Machine-learning estimates, not calculations

crystal & symmetry & case & functional & result \\
\hline
HfO2 & Pca21 & N substituting for O paired with Sc on the Hf site & surrogate HSE06 & binding energy of the pair in charge state +1 0.7 eV \\
CuAu-I ordered InGaAs2 & P-4m2 & complex of aluminum on the indium site and a beryllium atom occupying a gallium site, an ordered alloy & estimated HSE06 & binding energy evaluated at the conduction band's bottom -0.06 eV \\
α-Al2O3 & - & Hf on the Al sublattice directly beside one In atom in place of a host Al atom & ML-predicted HSE06 & binding energy in the neutral charge state 0.44 eV \\
wurtzite ZnO & - & C_i interstitial beside Zr at a Zn site & surrogate HSE06 & association energy for Zr_Zn(+2) + C_i(+2) → Zr_Zn–C_i(+4) -1.81 eV \\
alpha-quartz SiO2 & - & Al replacing a Si atom paired with a Re atom occupying a Si site & ML-estimated HSE06 & binding energy (positive if they attract) (Al_Si(-1) + Re_Si(-1) → Al_Si–Re_Si(-2)) -0.78 eV \\
β-Ga2O3 & - & nearest-neighbour configuration of Li at an interstitial site and K on the Ga sublattice & ML-estimated HSE06 & equilibrium binding energy at the host's own trapped hole's level 0.08 eV \\
alpha-quartz GeO2 & P3121 & complex of C in place of one Ge atom and substitutional Mo on the Ge sublattice & ML-HSE06 & binding energy (positive if they attract) (Fermi level at the conduction band's bottom) 0.64 eV \\
wurtzite GaN & P63mc & single N vacancy and Se on the N sublattice on neighbouring sites & ML-HSE06 & binding energy associated with Se_N(+1) + v_N(+1) → Se_N–v_N(+2) -0.11 eV \\
wurtzite AlN & - & Ga at a site normally held by Al and the Mn_Al substitutional defect on neighbouring sites & estimated HSE06 & E_B (neutral) 0.01 eV \\
crystalline InGaZnO4, with Ga and Zn ordered in rows & - & substitutional Sr on the In site with Sn on the Ga sublattice as its nearest neighbour & ML-HSE06 & binding energy, neutral complex from neutral partners 2.83 eV \\
silicon & - & H on Si's site next to interstitial N & ML-predicted HSE06 & neutral binding energy 2.6 eV \\
4H-SiC & - & complex of nitrogen at a silicon site and oxygen substituting for carbon & ML-predicted HSE06 & binding energy associated with N_Si(0) + O_C(+2) → N_Si–O_C(+2) 1.81 eV \\